{"compound": "Pt(111) deposited on rock salt-structured ScN(001)", "method": "ML-r2SCAN+rVV10 with HSE06 band edges", "n-SBH [eV]": 0.15}
{"compound": "AgMg(110) deposited on TiO2(101) (rutile type)", "method": "ML-r2SCAN+rVV10 with HSE06 band edges", "n-SBH [eV]": 0.37}
{"compound": "Pd(111) deposited on rock salt-structured KCl(001)", "method": "ML-r2SCAN+rVV10 with HSE06 band edges", "n-SBH [eV]": 3.11}
{"compound": "Pd(001) deposited on Ca-ended orthorhombic perovskite-structured CaZrO3(010)", "method": "ML-r2SCAN+rVV10 with HSE06 band edges", "n-SBH [eV]": 2.65}
{"compound": "CuZn(110) deposited on B-type pentoxide-structured Ta2O5(110)", "method": "ML-r2SCAN+rVV10 with HSE06 band edges", "n-SBH [eV]": 1.68}
{"compound": "Pb(001) deposited on monoclinic tungsten trioxide-structured WO3(−101)", "method": "ML-r2SCAN+rVV10 with HSE06 band edges", "n-SBH [eV]": 0.08}
{"compound": "TiAl(101) deposited on In2O3(110) (bixbyite type)", "method": "ML-r2SCAN+rVV10 with HSE06 band edges", "n-SBH [eV]": -0.59}
{"compound": "Pt(001) deposited on SiO2(111) (α-cristobalite type)", "method": "ML-r2SCAN+rVV10 with HSE06 band edges", "n-SBH [eV]": 5.37}
{"compound": "CuPd(110) deposited on Al2O3(0001) (corundum type)", "method": "ML-r2SCAN+rVV10 with HSE06 band edges", "n-SBH [eV]": 5.45}
{"compound": "Ru(0001) deposited on rutile-structured SnO2(101)", "method": "ML-r2SCAN+rVV10 with HSE06 band edges", "n-SBH [eV]": 0.18}
{"compound": "Cu(001) deposited on wolframite-structured ZnWO4(010)", "method": "ML-r2SCAN+rVV10 with HSE06 band edges", "n-SBH [eV]": 0.53}
{"compound": "AgMg(110) deposited on Al2O3(11−20) (corundum type)", "method": "ML-r2SCAN+rVV10 with HSE06 band edges", "n-SBH [eV]": 2.78}
{"compound": "AgMg(110) deposited on ZrO2-ended cubic perovskite-structured BaZrO3(001)", "method": "ML-r2SCAN+rVV10 with HSE06 band edges", "n-SBH [eV]": 0.91}
{"compound": "Au(001) deposited on rock salt-structured LiF(001)", "method": "ML-r2SCAN+rVV10 with HSE06 band edges", "n-SBH [eV]": 6.55}
{"compound": "Co(0001) deposited on β-NaFeO2-structured MgSiN2(100)", "method": "ML-r2SCAN+rVV10 with HSE06 band edges", "n-SBH [eV]": 3.14}
{"compound": "Cu(111) on BaO(110) (rock salt structure)", "method": "ML-r2SCAN+rVV10 with HSE06 band edges", "n-SBH [eV]": 0.96}